| Compound | Symmetry | System | Theory | Heat of solution from its element [eV] |
|---|---|---|---|---|
| Ag | Fm-3m | dilute Si solute | ML-DFT-r2SCAN | 0.88 |